Rough figures, taken from calculations and perturbed at random

approximate DFT-HSE06 predicts that Zn_In–V_P in InP has a binding energy for neutral defects (positive means attraction) of 1.98 eV.

approximate DFT-HSE06 gives H_i–O_i in hexagonal La2O3 in P-3m1 a binding energy for H_i^{•} + O_i^{•} -> (H_i–O_i)^{••} (positive means attraction) of -0.19 eV.

approximate DFT-HSE06 predicts that a vacancy of In next to interstitial H in bixbyite In2O3 in Ia-3 has a binding energy for V_In′′′ + H_i^{•} -> (V_In–H_i)′′ (positive means attraction) of 2.86 eV.

approximate DFT-HSE06 gives N on O's site next to Y on Zr's site in monoclinic ZrO2 in P21/c a binding energy for EF at the CBM (positive means attraction) of -0.61 eV.

approximate DFT-HSE06 gives F on O's site next to interstitial O in HfZrO4 in Pc (an ordered alloy) (remark: the host may rearrange around F_O–O_i(+1)) a binding energy for F_O^{•} + O_i^{×} -> (F_O–O_i)^{•} (positive means attraction) of -0.05 eV.

approximate DFT-HSE06 gives S_C–V_C in 4H-SiC in P6_3mc a binding energy for S_C^{•} + V_C′ -> (S_C–V_C)^{×} (positive means attraction) of 3.33 eV.

approximate DFT-HSE06 predicts that Al on Ge's site next to N on O's site in rutile GeO2 in P42/mnm has a binding energy for neutral defects (positive means attraction) of 0.01 eV.

approximate DFT-HSE06 predicts that Mg on Si's site next to Zr on Si's site in α-quartz SiO2 in P3221 (remark: Mg_Si–Zr_Si(0) has rearranged away from the named sites; the host may rearrange around Mg_Si–Zr_Si(0); the host may rearrange around Mg_Si(0)) has a binding energy for Mg_Si^{×} + Zr_Si^{×} -> (Mg_Si–Zr_Si)^{×} (positive means attraction) of 1.94 eV.